Calculated results with some random noise added

Compound; Symmetry; System; Functional; Remark; Result
HfO2; Pca21; (C_O–Vac_O) defect complex; approximate HSE06; -; transition level above valence band (+3/+2) 2.75 eV
monoclinic Ga2O3; -; (S_O–H_i) defect complex; approximate HSE06; at or just beyond a band edge in HSE06; transition level above valence band (+1/-1) 4.56 eV
4H-SiC; P63mc; Be on Si's site next to Ga on Si's site; approximate HSE06; "Be_Si–Ga_Si(+1) may not be converged; at or just beyond a band edge in HSE06"; transition level above valence band (+1/0) 0.11 eV